| Formula | Theory | Remark | VBO (film relative to the substrate) [eV] |
|---|---|---|---|
| R-3m Ca2AsI(10-14) on I-42d CuGaSe2(101) | ML-r2SCAN+rVV10 with HSE06 band edges | - | 0.22 |
| trigonal SnSe2(0001)/cubic CaO(100) stack, fit 2 | ML-r2SCAN+rVV10 with HSE06 band edges | - | -0.26 |
| Pmn21 Cu2MgSiS4(010) on Pn-3m Cu2O(110) | ML-r2SCAN+rVV10 with HSE06 band edges | - | -0.81 |
| orthorhombic RuAs2(010)/cubic CdS(100) stack | ML-r2SCAN+rVV10 with HSE06 band edges | - | 0.86 |
| Fm-3m RbH(100) on P-3m1 BaMg2Bi2(0001) | ML-r2SCAN+rVV10 with HSE06 band edges | - | -2.90 |
| InSe(0001) [P-6m2]/post-perovskite CaPtO3(110) stack | ML-r2SCAN+rVV10 with HSE06 band edges | - | 0.06 |
| tetragonal Li2CN2(101)/trigonal CaZn2As2(10-11) stack | ML-r2SCAN+rVV10 with HSE06 band edges | - | -2.74 |
| monoclinic HfSe3(001)/cubic BaSnO3(100) stack | ML-r2SCAN+rVV10 with HSE06 band edges | - | 0.58 |
| zircon-type ZrSiO4(100)/cubic BaZrO3(100) stack | ML-r2SCAN+rVV10 with HSE06 band edges | - | -0.98 |
| R-3m MgAl2Se4(0001) on P3121 BiPO4(10-10) | ML-r2SCAN+rVV10 with HSE06 band edges | - | 3.29 |
| Fm-3m Li3Sb(110) on R-3m KErS2(10-14) | ML-r2SCAN+rVV10 with HSE06 band edges | 4f levels left out | 2.39 |
| β-Zr2N2S(0001)/orthorhombic Y3TaO7(100) stack, fit 2 | ML-r2SCAN+rVV10 with HSE06 band edges | - | 1.67 |
| cubic BP(100)/cubic KHgF3(100) stack | ML-r2SCAN+rVV10 with HSE06 band edges | - | 1.38 |
| half-Heusler NbFeSb(110)/rhombohedral Sb2Te2Se(0001) stack | ML-r2SCAN+rVV10 with HSE06 band edges | - | -0.08 |
| tetragonal BaCu2O2(100)/cubic ZnGa2O4(111) stack | ML-r2SCAN+rVV10 with HSE06 band edges | - | 2.12 |
| monoclinic HfSe3(001)/spinel ZnCr2O4(110) stack, fit 2 | ML-r2SCAN+rVV10 with HSE06 band edges | - | 1.13 |